Estimated by a model fitted to DFT

ML-HSE06 run on monoclinic Ga2O3, complex of a cadmium atom occupying a gallium site and zinc substituting for gallium (remark: shallow levels aren't counted) finished: 0/-1 ionization level above the VBM = 1.16 eV
ML-estimated r2SCAN run on BAs in F-43m, B-site Re with an adjacent B vacancy with charge 0, zinc-blende finished: migration barrier = 3.6 eV